Estimates for ideal, clean interfaces

Pnma ZrPtGe(101) grown on P6/mmm ThNi2(0001); ML-estimated r2SCAN+rVV10; work of separation per unit area 3.8 J m⁻²
R-3m NaHF2(11-20) on P42/mnm GeO2(100); ML-estimated r2SCAN+rVV10; work of separation per unit area 0.86 J m⁻²
Pm-3n Mo3Ge(111) grown on Pmn21 Cu2ZnSiS4(010); ML-estimated r2SCAN+rVV10 (remark: this method failed a lab check: work of separation); work of separation per unit area 2.14 J m⁻²
Im-3m Mo(110) on I4/m Ti4O5(001); ML-estimated r2SCAN+rVV10; work of separation per unit area 2.91 J m⁻²
R-3c Zr3O(0001) grown on P6/mmm TiB2(0001); ML-estimated r2SCAN+rVV10; work of separation per unit area 6.79 J m⁻²
P63/mmc Ta4AlC3(0001) grown on C2/c CaGa4O7(100); ML-estimated r2SCAN+rVV10 (remark: this method failed a lab check: work of separation); work of separation per unit area 3.17 J m⁻²
Im-3m Na(110) grown on Pm-3m YB6(111); ML-estimated r2SCAN+rVV10; work of separation per unit area 0.83 J m⁻²
Fddd TiSi2(010) grown on Fm-3m Cs2PbCl6(111); ML-estimated r2SCAN+rVV10 (remark: this method failed a lab check: work of separation); work of separation per unit area 1.42 J m⁻²